Estimates from a network trained on simulations for real and hypothetical materials (not simulated directly):

ML-DFT (PBEsol) run on Co₂Be₉Al (P4̄m2, #115) finished: formation energy = -0.25 eV per atom